Compound; Theory; Remark; Result
interface of Ga0.9375In0.0625Sb with In0.4375Al0.25Ga0.3125As0.4375Sb0.5625 grown on Zn0.375Cd0.625Se(001); ML-HSE06 with spin–orbit coupling; this method failed a lab check; conduction band offset of In0.4375Al0.25Ga0.3125As0.4375Sb0.5625 with respect to In0.0625Ga0.9375Sb -0.26 eV
AlP0.5625Sb0.4375/Zn0.375Mg0.625Se on GaAs(001); ML-HSE06 with spin–orbit coupling; this method failed a lab check; conduction band offset of Zn0.375Mg0.625Se with respect to AlP0.5625Sb0.4375 0.10 eV
interface of Zn0.3125Mg0.6875S0.875Se0.125 with Zn0.1875Mg0.8125S0.3125Se0.4375Te0.25 grown on Zn0.3125Mg0.6875Se(001); ML-HSE06 with spin–orbit coupling; this method failed a lab check; conduction band offset of Zn0.1875Mg0.8125S0.3125Se0.4375Te0.25 with respect to Zn0.3125Mg0.6875S0.875Se0.125 0.00 eV
interface of GaSb0.75As0.25 with Ga0.125Al0.875Sb grown on In0.1875Al0.8125Sb(001); ML-HSE06 with spin–orbit coupling; this method failed a lab check; conduction band offset of Al0.875Ga0.125Sb with respect to GaAs0.25Sb0.75 0.88 eV
interface of Al0.8125In0.1875As with Ga0.3125In0.6875As grown on InP(001); ML-HSE06 with spin–orbit coupling; this method failed a lab check; conduction band offset of In0.6875Ga0.3125As with respect to In0.1875Al0.8125As -0.88 eV
ZnS0.3125Se0.6875/Cd0.25Mg0.75S on GaAs0.6875P0.3125(001); ML-HSE06 with spin–orbit coupling; this method failed a lab check; conduction band offset of Cd0.25Mg0.75S with respect to ZnS0.3125Se0.6875 0.03 eV
interface of indium arsenide with Ga0.8125In0.1875As grown on ZnSe0.4375Te0.5625(001); ML-HSE06 with spin–orbit coupling; this method failed a lab check; conduction band offset of In0.1875Ga0.8125As with respect to InAs 0.27 eV
interface of Ga0.8125In0.1875N with indium antimonide grown on GaN(0001); ML-HSE06 with spin–orbit coupling; this method failed a lab check; conduction band offset of InSb with respect to In0.1875Ga0.8125N -0.25 eV